Rough figures, taken from calculations and perturbed at random.

For reference, the approximate r2SCAN meta-GGA upper limit on E$_{mig}$ for 3D diffusion for vanadium migration by the interstitial mechanism in Al2O3 (R-3c, corundum, charge +2, unpaired electrons: 3) is 3.66 eV.
The approximate r2SCAN meta-GGA number for the upper limit on E$_{mig}$ for 3D diffusion of indium hopping between interstitial positions in rutile GeO$_{2}$ (P4$_{2}$/mnm, tetragonal, q=+3) (remark: In r2SCAN a form with the displaced host atom further from the guest, or the host further rearranged, lies up to 0.5 eV below the lowest compact form) is 1.66 eV.
The upper limit on E$_{mig}$ for 3D diffusion for nickel hopping between interstitial positions in rhombohedral YOF (R-3m, rhombohedral, q=+2, unpaired electrons: 2) (remark: In r2SCAN the search met a form with two or more host atoms on other elements' sites, 2.5 eV under the path's top), according to approximate r2SCAN meta-GGA, is 3.52 eV.
In the case of oxygen hopping between interstitial positions in β-Si$_{3}$N$_{4}$ (P6$_{3}$/m, hexagonal, q=0), the upper limit on E$_{mig}$ for 3D diffusion from approximate r2SCAN meta-GGA is 1.6 eV.
With the approximate r2SCAN meta-GGA functional, the upper limit on E$_{mig}$ for 3D diffusion for arsenic hopping between interstitial positions in zircon-type HfSiO$_{4}$ (I4$_{1}$/amd, tetragonal, q=-1) works out to about 1.12 eV.
Q: What is the approximate r2SCAN meta-GGA upper limit on E$_{mig}$ for 3D diffusion for Ge migration by the interstitial mechanism in ZrO2 (P21/c, monoclinic, charge 0)? A: about 2.40 eV.
Approximate r2SCAN meta-GGA upper limit on E$_{mig}$ for 3D diffusion for W migration by the vacancy mechanism in HfO2 (Pca21, polar orthorhombic, on Hf's site, paired with a vacancy of Hf, charge -2): 4.51 eV.
Approximate r2SCAN meta-GGA | lanthanum hopping between interstitial positions in zircon-type ZrSiO$_{4}$ (I4$_{1}$/amd, tetragonal, q=+3) (remark: In r2SCAN a form with the displaced host atom further from the guest, or the host further rearranged, lies up to 0.2 eV below the lowest compact form) | upper limit on E$_{mig}$ for 3D diffusion | 2.36 eV
For the upper limit on E$_{mig}$ for 3D diffusion for tungsten hopping between interstitial positions in rhombohedral YOF (R-3m, rhombohedral, q=+6) (remark: r2SCAN's barrier changed by -1.82 eV from the smaller supercell to the larger, so it may not be converged in the cell's size; In r2SCAN another form that isn't compact lies up to 0.2 eV below the one that the barrier counts from; In r2SCAN the search met a form with two or more host atoms on other elements' sites, 4.0 eV under the path's top; The r2SCAN search in 96 sites also met a path whose top is at only about 1.3 eV; The lowest form's or the saddle's largest moves, in the smaller cell and then in HSE06, add up to over 0.8 Å, so HSE06's value is less sure), the approximate r2SCAN meta-GGA value is 3.64 eV.
Method: approximate r2SCAN meta-GGA; property: diffusion barrier in the (0 1 0) plane (upper limit); structure: copper hopping between interstitial positions in ordered ferroelectric HfZrO$_{4}$ (Pc, monoclinic, q=+1); value: about 1.64 eV.
What does approximate r2SCAN meta-GGA give for the upper limit on E$_{mig}$ for 3D diffusion of Sn migration by the interstitial mechanism in YOF (R-3m, rhombohedral, charge 0) (remark: The r2SCAN search in the smaller supercell gave a path whose top lies 0.5 eV above this path's highest saddle in that same cell; In r2SCAN another form that isn't compact lies up to 0.6 eV below the one that the barrier counts from; In r2SCAN the search met a form with two or more host atoms on other elements' sites, 2.4 eV under the path's top; The lowest form's or the saddle's largest moves, in the smaller cell and then in HSE06, add up to over 0.8 Å, so HSE06's value is less sure)? 1.91 eV.
Note that the approximate r2SCAN meta-GGA upper limit on E$_{mig}$ for 3D diffusion for N migration by the vacancy mechanism in HfSiO4 (I41/amd, zircon-type, on O's site, paired with a vacancy of O, charge -1) (remark: At the highest saddle the closed shell isn't the lowest electronic state) is 4.21 eV.
Property: upper limit on E$_{mig}$ for 3D diffusion; system: gallium hopping between interstitial positions in ZnO (q=+3) (remark: In r2SCAN a form with the displaced host atom further from the guest, or the host further rearranged, lies up to 0.3 eV below the lowest compact form); approximate r2SCAN meta-GGA value: 1.36 eV.
[approximate r2SCAN meta-GGA] The upper limit on E$_{mig}$ for 3D diffusion for nickel hopping between interstitial positions in AlN (q=0) is 2.08 eV.
In the approximate r2SCAN meta-GGA description of carbon hopping between interstitial positions in monoclinic ZrO$_{2}$ (P2$_{1}$/c, monoclinic, q=+4), the diffusion barrier in the (1 0 0) plane (upper limit) is about 1.30 eV.
Note that the approximate r2SCAN meta-GGA diffusion barrier in the (1 0 0) plane (upper limit) for diffusion of aluminum-site germanium via aluminum vacancies in θ-Al$_{2}$O$_{3}$ (C2/m, monoclinic, q=-2) is about 3.51 eV.
System: Pd migration by the interstitial mechanism in HfSiO4 (I41/amd, zircon-type, charge 0); functional: approximate r2SCAN meta-GGA; upper limit on E$_{mig}$ for 3D diffusion: about 2.89 eV.
At the approximate r2SCAN meta-GGA level, the upper limit on E$_{mig}$ for 3D diffusion for hydrogen hopping between interstitial positions in AlN (q=+1) is about 0.8 eV.
